Machine-learning estimates, not calculations

crystal & functional & remark & result \\
\hline
cubic Laves phase YPt$_{2}$(110) covered by hexagonal Nb$_{3}$S$_{4}$(10$\bar{1}$0) & ML-predicted r²SCAN+rVV10 & - & work of interfacial separation 2 J m⁻² \\
hexagonal AlN(11$\bar{2}$0) covered by tetragonal ZrS(001) & ML-predicted r²SCAN+rVV10 & this method failed a lab check: work of separation & work of interfacial separation 0.6 J m⁻² \\
MAX-phase Zr$_{2}$InN(0001) covered by cubic Nb$_{3}$Sn(100) & ML-predicted r²SCAN+rVV10 & - & work of interfacial separation 3.6 J m⁻² \\
orthorhombic LaAsTe(101) covered by cubic CoSi(100) & ML-predicted r²SCAN+rVV10 & this method failed a lab check: work of separation & work of interfacial separation 1.1 J m⁻² \\
TiAl3-type NbGa$_{3}$(101) covered by cubic ScPt$_{3}$(111) & ML-predicted r²SCAN+rVV10 & - & work of interfacial separation 3.6 J m⁻² \\
hexagonal BaAg$_{5}$(0001) covered by tetragonal Mo$_{5}$Ge$_{3}$(110) & ML-predicted r²SCAN+rVV10 & - & work of interfacial separation 2.2 J m⁻² \\
Pmmn Cu3Al(100) on P6/mmm YbSi2(11-21) & ML-predicted r²SCAN+rVV10 & - & work of interfacial separation 2.3 J m⁻² \\
rhombohedral Sb$_{2}$Te$_{2}$Se(0001) covered by monoclinic CoGe(100) & ML-predicted r²SCAN+rVV10 & this method failed a lab check: work of separation & work of interfacial separation 0.9 J m⁻² \\
I4/mmm KAgO(101) on Cmc21 Mg2PN3(100) & ML-predicted r²SCAN+rVV10 & - & work of interfacial separation 0.8 J m⁻² \\
orthorhombic ScAlO$_{3}$(100) covered by cubic Lu$_{2}$Ti$_{2}$O$_{7}$(110) & ML-predicted r²SCAN+rVV10 & - & work of interfacial separation 1.5 J m⁻² \\
tetragonal Sn(100) covered by orthorhombic YGe(001) & ML-predicted r²SCAN+rVV10 & - & work of interfacial separation 1.4 J m⁻² \\
Be(0001)/NbB(111) (CrB type) stack & ML-predicted r²SCAN+rVV10 & this method has passed no lab check, and failed one on pairs that react & work of separation (WoS) 3.7 J m⁻² \\
R-3m Ba2PCl(10-14) on Fm-3m Mg2Si(110) & ML-predicted r²SCAN+rVV10 & - & work of interfacial separation 0.9 J m⁻² \\
P63/mmc Nb4AlC3(0001) on P3121 GaPO4(0001) & ML-predicted r²SCAN+rVV10 & this method failed a lab check: work of separation & work of interfacial separation 2.9 J m⁻² \\
trigonal GaPO$_{4}$(10$\bar{1}$0) covered by tetragonal Mo$_{5}$Si$_{3}$(101) & ML-predicted r²SCAN+rVV10 & this method failed a lab check: work of separation & work of interfacial separation 1.7 J m⁻² \\
Pnma Ca3SiO(001) on F-43m ScPtSb(110) & ML-predicted r²SCAN+rVV10 & - & work of interfacial separation 1.5 J m⁻² \\